compound	symmetry	method	shear modulus [GPa]
Re6C2N	Cmcm	ML-r²SCAN	247
Co2NiGa3	P4/mmm	ML-r²SCAN	80